Estimated by a model fitted to DFT

According to ML-HSE06, C-site S with an adjacent C vacancy carrying total charge -2 in SiC (3C) has a migration barrier of 4.37 eV.